# A fitted model's guesses for materials that may not exist (not calculations)

Within ML-r2SCAN+rVV10 with HSE06 band edges, single-layer ZrS2 in contact with VSe2 (remark: this method failed a lab check) is found to have an electron barrier of 0.34 eV.